Estimates, from a fitted model

For each compound: ML-estimated bandgap [eV]; ML-estimated heat of formation [eV/atom]; ML-estimated high-frequency dielectric constant; ML-estimated Debye temperature [kelvin]
BaAg2SnTe4 is 0.88 -0.64 9 140
Ba3Ag2(SnSe4)2 is 1.62 -1.18 7.2 190
Ba0.33Hf0.67Se2 (space group P-3m1) is 1.06 -1.58 7.5 180
Na2Hg3(GeSe4)2 is 2.02 -0.51 6.7 150
Sr1.3Ba0.7ZnWO6 is 3.60 -2.72 4.3 360
CeK0.8Rb0.2Se4 (space group P4/nbm) is 1.53 -1.38 7.1 190
Ba3AlAsSe7 is 1.92 -1.50 5.6 200
Cu(NOS)2 is 2.14 -0.22 3.8 230
CoSb2.88As0.12 is 0.24 -0.17 27 310
SmBi(SbO4)2 is 3.21 -2.09 4.5 390
In1.8Cu0.1Se2.9 is 1.40 -0.61 7.2 180
Hf1.62Ti0.38O4 is 3.79 -3.69 4.6 470
Li6MnTe3H2O11 is 3.10 -1.72 3.3 340
CaNbIO2 is 1.54 -2.50 5.5 270
CeAlIn4Se8 is 1.49 -0.98 7.1 190
Ba3Cu2(BrO2)2 (space group I4/mmm) is 1.71 -2.16 4.7 250
Bi2Sn2O7 is 2.85 -1.66 5.2 410
Ba1.94Sr0.06NaCu3S5 is 0.42 -1.21 6.7 260
ZnSe0.94Te0.06 is 2.52 -0.84 6.1 270
P0.16Ga0.84 is 0.91 -0.14 17 290
RbLuS1.25O0.75 is 4.03 -2.46 4.2 270
NaYP2O6 is 6.44 -2.93 2.7 430
Fe(NZrS)2 is 1.40 -1.49 8 400
Y(GaS2)3 is 2.90 -1.31 5.7 300
BaSiH6O6 is 6.47 -1.88 2.5 380
Cu2Os3O8 is 0.23 -0.94 13 350
AgO2 is 1.22 0.08 10 310
RbHfAgS3 is 1.99 -1.37 5.9 200
Eu2GdAlO6 is 3.30 -3.55 4.2 430
B3As3Ir is 1.24 -0.20 13 450
CsAuI2.96Pd0.04 is 1.07 -0.76 11 99
KSmSnSe4 (space group P2_1) is 1.91 -1.30 5.8 170